| Crystal | Space group | Case | Theory | Remark | Transition level above valence band (+1/0) [eV] |
|---|---|---|---|---|---|
| BaS | Fm-3m | S vacancy | ML-HSE06 hybrid DFT | further charges may be stable | 3.0 |
| Y3LaO6 | R-3, rhombohedral | O vacancy | ML-DD-RSH-CAM | further charges may be stable | 5.2 |
| ScAuIn2S4 | P-4m2, tetragonal | Ga dopant on an In site | ML-HSE06 hybrid DFT | further charges may be stable | 0.1 |
| Sr2GaSbO6 | I4/m | Si on Ga's site | ML-HSE06 hybrid DFT | further charges may be stable | 3.3 |
| HfS2 | Fd-3m | F on S's site | ML-r²SCAN with HSE06 band edges | further charges may be stable | 1.4 |
| MgTiO3 | R-3, rhombohedral | Li dopant on a Mg site | ML-r²SCAN with HSE06 band edges | further charges may be stable | 0.9 |
| Mg3Ga2As4 | C2/c, monoclinic | As vacancy | ML-HSE06 hybrid DFT | further charges may be stable | 0.6 |
| Y3LuO6 | Cmc21 | Zr on Lu's site | ML-DD-RSH-CAM | further charges may be stable | 5.8 |
| Sn3GeO8 | Immm, orthorhombic | F dopant on an O site | ML-HSE06 hybrid DFT | further charges may be stable | 2.9 |
| YHgGaO4 | Imma, orthorhombic | Si dopant on a Ga site | ML-r²SCAN+rVV10 with HSE06 band edges | further charges may be stable | 2.3 |
| HgGa4As4S | R3m, rhombohedral | Au dopant on a Ga site | ML-r²SCAN with HSE06 band edges | further charges may be stable | 0.1 |
| BaGeTe3 | Pnma, orthorhombic | As dopant on a Ge site | ML-r²SCAN+rVV10 with HSE06 band edges | further charges may be stable | 0.3 |
| HgS | F-43m, cubic | F dopant on a S site | ML-HSE06 hybrid DFT | further charges may be stable | 0.4 |
| AlGaN2 | Pmc21, orthorhombic | N on the Ga site | ML-HSE06 hybrid DFT | further charges may be stable | 2.1 |
| Sr2AgSb | Fm-3m | Ag vacancy | ML-r²SCAN+rVV10 with HSE06 band edges | further charges may be stable | 0.2 |
| ZnInGaO4 | R3m, rhombohedral | Sn dopant on an In site | ML-DD-RSH-CAM | further charges may be stable | 4.4 |